Machine-learning estimates, not calculations

Within estimated r²SCAN+rVV10, an orthorhombic CaH2 (001)/orthorhombic MoO3 (100) junction is found to have a work of separation W_sep of 0.74 J/m².
Within estimated r²SCAN+rVV10, a rutile IrO2 (110)/cubic YIr2 (111) junction is found to have a work of separation W_sep of 3.95 J/m².